# Properties predicted by machine learning for known or invented materials (not calculations)

Q: What does ML-DFT-r2SCAN give for Hf9W4Si (10-11) in P63/mmc?
A: The work function φ is 3.70 eV.